GaAu$_4$Ni (C2/m) by ML-DFT-r2SCAN => estimated E$_{gap}$ 0.00 eV
CuKTe (P4/nmm), (001) slab by ML-r2SCAN+rVV10 => ionization potential (IP) 1.88 eV
ZrCoKS$_3$ (P2$_1$/m) by ML-DFT-HSE06 => estimated E$_{gap}$ 1.23 eV
SnPtY (Pnma), (100) slab by ML-r2SCAN+rVV10 => E$_{vac}$ − E$_F$ 2.78 eV
ScYGd$_2$C$_2$S$_2$ (Fmm2) by ML-DFT-r2SCAN => shear modulus μ 76 GPa
InTlNa$_2$S$_4$ (P2/m), (115) slab, from the bulk band edges by ML-DFT-HSE06 => ionization potential (IP) 6.01 eV
Pd (Fm-3m), dilute Mg solute by ML-DFT-r2SCAN => solution energy referenced to the solute's elemental chemical potential -2.21 eV
non-crystalline TeO$_2$-SiO$_2$-GeO$_2$ (27 mol% SiO$_2$ and 17 mol% GeO$_2$, balance TeO$_2$) by ML-r2SCAN+rVV10 (remark: a learned potential made the glass) => E$_{form}$ -1.67 eV/atom
ScBe3AlC3 (P2/c), (110) surface by an ML model of the study of adsorption in HSE06 (starting from r2SCAN's structures) => energy of adsorption of CO from the Heyd–Scuseria–Ernzerhof (HSE06) functional -1.66 eV
C$_2$H$_6$SeSCl$_2$ (Cm) by ML-r2SCAN+rVV10 => hole eff. mass 2.99 m_e
film of Pb (111) on MoO$_3$ (100) by ML-r2SCAN+rVV10 with HSE06 band edges => n-type Schottky barrier 0.42 eV
BaNi$_7$GePt$_6$S (Immm), (001) slab by ML-DFT-r2SCAN => E$_{ads}$ of CO (r2SCAN) -1.06 eV
monolayer SnSe on a ZrSiS electrode by ML-r2SCAN+rVV10 => rigid work of separation 0.39 J/m2
amorphous Si50Ta34Mg16 oxide by ML-DFT-HSE06 (remark: a learned potential made the glass) => estimated gap with tail states 4.99 eV
cubic MgAl$_2$O$_4$ (100) with a MAX-phase Zr$_2$InN (0001) overlayer by ML-r2SCAN+rVV10 with HSE06 band edges (remark: this method failed a lab check) => n-type Schottky barrier 2.41 eV
Hf3C2Sb (P63/mmc) by ML-DFT-r2SCAN => bulk resistivity at room temperature 21.7 micro-ohm cm